Surrogate-model predictions

formula  symmetry  case  functional  remark  result
theta-Al2O3  -  S_O substitutional defect next to substitutional Ta on the Al site  ML-estimated HSE06  shallow levels aren't counted  ε(+4/+2) above the valence band maximum 0.42 eV
HfO2  Pca21  complex of W substituting for Hf and interstitial Ni  surrogate HSE06  shallow levels aren't counted  -3/-4 ionization level above the VBM 5.35 eV
beta-Ga2O3  C2/m  In on Ga's site next to interstitial vanadium (V, which isn't a vacancy)  ML-predicted HSE06  shallow levels aren't counted  transition level above valence band (+2/+1) 3.14 eV
wurtzite GaN  P63mc  Lu_Ga substitution beside substitutional carbon on the nitrogen sublattice  ML-predicted HSE06  shallow levels aren't counted  thermodynamic charge transition level (0/-1) from the valence band 1.37 eV
Hf0.5Zr0.5O2 in hafnia's polar orthorhombic form, with Hf and Zr in alternate (001) planes  -  interstitial Be next to interstitial F  ML-estimated HSE06  shallow levels aren't counted  thermodynamic +2/+1 level above the valence band 0.73 eV
wurtzite AlN  P63mc  single Cd atom replacing Al in the first coordination shell of one O atom in an interstitial position  ML-predicted HSE06  shallow levels aren't counted  thermodynamic charge transition level (0/-1) from the valence band 1.35 eV
4H-SiC  -  Ba on C's site next to Mg on Si's site  estimated HSE06  shallow levels aren't counted  ε(-1/-2) referenced to the valence band edge 2.2 eV